formula, space group, system, method, remark, result
stack of two FeAs₂O₄ monolayers, -, -, ML-r2SCAN+rVV10, this method failed a lab check, work of separation 0.34 J/m²
single-layer palladium disulfide supported on yttrium(0001), -, -, ML-r2SCAN+rVV10 with HSE06 band edges, this method failed a lab check, electron barrier 1.2 eV
ScNiGa2 on InGaP2(001), -, -, ML-DFT-r2SCAN, -, interface energy 0.2 J/m²
ErBe₂TlC₂O₉, "P6₃cm, no. 185", -, ML-r2SCANh, -, electronic permittivity 3.3
Hf4O2N, C2/m, "neutral N vacancy, N-rich", ML-DFT-r2SCAN, -, formation energy 3.7 eV
Rb₂CrCl₅·H₂O, "Pnma, no. 62", -, ML-DFT-HSE06, -, electronic permittivity 2.7
BaRh₂S₄, "P2₁/m, no. 11", -, ML-r2SCANh, -, static dielectric constant 14
Li₂AgNbSi₄O₁₂, "P2₁, no. 4", -, ML-DFT-r2SCAN, -, formation energy -2.7 eV per atom
amorphous silica covered by AlFe, -, -, ML-DFT-r2SCAN, a learned potential made the glass; this method failed a lab check, effective work function 3.9 eV
Ta₂Mn₂Al₆Fe₄Ni, "I4/mmm, no. 139", (112)-oriented surface, ML-DFT-r2SCAN, -, surface energy 2.2 J/m²
NaSbMoO₆, "P3̄1c, no. 163", -, ML-DFT-r2SCAN, -, mean electron effective mass 1.0 electron masses
orthorhombic Ba₃P₄(010)/monoclinic bismuth niobate (110) junction, -, -, ML-r2SCAN+rVV10 with HSE06 band edges, -, valence offset (film less substrate) 2.5 eV